Approximate values from a learned model for real and hypothetical materials (not calculations):

Ga4GeSb2Te [I-4, no. 82], (101)-oriented surface; ML-r²SCAN+rVV10; E_surf: 0.8 J m-2
Ge4Rh6Se [P-6m2, no. 187], (0001)-oriented surface; ML-r2SCAN meta-GGA; E_surf: 1.3 J m-2
Sn5Se7 [C2/m], (20-1) surface; ML-r2SCAN meta-GGA; E_surf: 0.1 J m-2
TbFe3B2 [P6/mmm], (20-21) surface; ML-r2SCAN meta-GGA; E_surf: 2.2 J m-2
Zr12Co7Ni7Ge32 [Cm], (11-1) surface; ML-r2SCAN meta-GGA; E_surf: 1.4 J m-2
Au6ZnZr2 [C2/m, no. 12], (113)-oriented surface; ML-r2SCAN meta-GGA; E_surf: 1.2 J m-2
Co4Cr3Tc [Pmm2, no. 25], (112)-oriented surface; ML-r2SCAN meta-GGA; E_surf: 2.5 J m-2
Ga9Ni2PdRhSr2 [I4mm, no. 107], (001)-oriented surface; ML-r2SCAN meta-GGA; E_surf: 1.0 J m-2
Se2Ti [Pa-3, no. 205], (110)-oriented surface; ML-r2SCAN meta-GGA; E_surf: 0.4 J m-2
Cs16La8O21 [P1, no. 1], (10-1)-oriented surface; ML-r2SCAN meta-GGA; E_surf: 0.3 J m-2
BeIn2N4Si [I-42m, no. 121], (110)-oriented surface; ML-r2SCAN meta-GGA; E_surf: 1.6 J m-2
BiClMoO4 [P21/m, no. 11], (10-1)-oriented surface; ML-r2SCAN meta-GGA; E_surf: 0.2 J m-2
Cs2F12TlV3 [P-1, no. 2], (001)-oriented surface; ML-r²SCAN+U; E_surf: 0.2 J m-2
CoMo2Os [Fm-3m, no. 225], (211)-oriented surface; ML-r2SCAN meta-GGA; E_surf: 2.8 J m-2
Zr [Fm-3m, no. 225], (100)-oriented surface; ML-r2SCAN meta-GGA; E_surf: 1.6 J m-2
B4Rh4Th [P42/nmc, no. 137], (201)-oriented surface; ML-r2SCAN meta-GGA; E_surf: 1.9 J m-2
KLa2TaO6 [C2/m], (001) surface; ML-r2SCAN meta-GGA; E_surf: 0.7 J m-2
As2MgZr [I41/amd, no. 141], (210)-oriented surface; ML-r2SCAN meta-GGA; E_surf: 0.7 J m-2
Nb6RhW [P-6m2, no. 187], (0001)-oriented surface; ML-r2SCAN meta-GGA; E_surf: 2.5 J m-2
CaPtGe [Imm2], (100) surface; ML-r²SCAN+rVV10; E_surf: 1.3 J m-2
CoGeHf [Cmcm, no. 63], (010)-oriented surface; ML-r2SCAN meta-GGA; E_surf: 1.8 J m-2
RhSbTe4 [P2/m], (100) surface; ML-r²SCAN+rVV10; E_surf: 0.3 J m-2
CsHf4N5 [R-3m, no. 166], (0001)-oriented surface; ML-r2SCAN meta-GGA; E_surf: 0.2 J m-2
Al4Ru3 [R-3, no. 148], (3-1-24)-oriented surface; ML-r2SCAN meta-GGA; E_surf: 2.2 J m-2
ScPd2Sn2 [P4/nmm], (101) surface; ML-r2SCAN meta-GGA; E_surf: 0.9 J m-2
Ga3IrY3 [C2/m, no. 12], (131)-oriented surface; ML-r2SCAN meta-GGA; E_surf: 1.2 J m-2
BiIn6Sn [P4/mmm, no. 123], (001)-oriented surface; ML-r2SCAN meta-GGA; E_surf: 0.3 J m-2
O11PbTa4 [P21, no. 4], (100)-oriented surface; ML-r2SCAN meta-GGA; E_surf: 0.8 J m-2
Dy4Se4Ti [C2/m, no. 12], (31-2)-oriented surface; ML-r2SCAN meta-GGA; E_surf: 0.7 J m-2
HfO6TiZr [P-1, no. 2], (001)-oriented surface; ML-r2SCAN meta-GGA; E_surf: 1.2 J m-2
Tl3AgTe2 [P21/c], (11-1) surface; ML-r²SCAN+rVV10; E_surf: 0.3 J m-2
GaNb6Rh [Pm-3, no. 200], (321)-oriented surface; ML-r2SCAN meta-GGA; E_surf: 2.5 J m-2